Q: What does ML-HSE06 give for a N_{Ca} center in CaAl6N2O15 in P-1, No. 2 (remark: further charges may be stable)?
A: The (0/-) thermodynamic transition level above the valence band edge is 3.07 eV.

Task: estimate the ML-HSE06 + SOC result for the AlAs/In0.6875Al0.125Ga0.1875As0.75Sb0.25 heterojunction on In0.75Ga0.25P(001) (remark: this method failed a lab check).
Answer: conduction band offset E_c(In0.6875Al0.125Ga0.1875As0.75Sb0.25) − E_c(AlAs) -0.44 eV

Q: What does ML-r²SCAN on a learned potential's paths give for migration of the Zn vacancy in Ti3Zn3N in Fd-3m, No. 227 (path: the easiest)?
A: The E_mig is 0.63 eV.

Q: What does ML-HSE06 give for the (100) face of Cr2O2(PuO3) in P2_1/c, No. 14 (from the bulk band edges)?
A: The E_vac − E_VBM is 5.62 eV.

Task: estimate the ML-r²SCAN result for Pt8PdSb2 in C2/m.
Answer: heat of formation -0.16 eV/atom

Task: estimate the ML-r²SCAN result for Sr2Cu(OH)6 in P2_1/c, No. 14.
Answer: m_e* 24.0 m_e

Q: What does ML-r²SCAN give for amorphous Co46Cr34Zr20 (remark: a learned potential made the glass)?
A: The per-atom formation energy is 0.18 eV/atom.

Task: estimate the ML-HSE06 result for P2H37C28N3O10 in P-3, No. 147.
Answer: electronic contribution to the dielectric constant 2.61

Q: What does ML-r²SCAN give for RbBa2AcI8 in I-4m2, No. 119?
A: The m_e* is 1.06 m_e.

Task: estimate the ML-r²SCAN result for GeGaSnS4 in I-4.
Answer: electronic contribution to the dielectric constant 7.59

Task: estimate the ML-HSE06 result for ScV2O6(001) surface in Cm, No. 8 (from the bulk band edges).
Answer: E_vac − E_VBM 7.02 eV

Task: estimate the ML-r²SCAN result for Pr4O4(AsO4)F in P4_2/m, No. 84.
Answer: hole effective mass 6.1 m_e